## Cs2TlGe3F9 (No. 5)
ML-r2SCAN results
electron effective mass: 1.46 m0

## Sr5P2OS (No. 123)
ML-r²SCAN+rVV10 results
electron effective mass: 0.37 m0

## GeTa2O6 (P1)
ML-r2SCAN results
electron effective mass: 2.00 m0

## BaSi(BO3)2 (No. 148)
ML-r2SCAN results
electron effective mass: 1.12 m0

## strontium aluminum tantalate (Sr2AlTaO6) (No. 123)
ML-r²SCAN, without spin-orbit coupling, over all directions results
electron effective mass: 0.66 m0

## Gd6RhCl10 (No. 2)
ML-r²SCAN+rVV10 results
electron effective mass: 10.4 m0

## CsNa3V4S12·4H2O (No. 44)
ML-r2SCAN results
electron effective mass: 8.8 m0

## KMgAlF6 (Imma)
ML-r2SCAN results
electron effective mass: 0.57 m0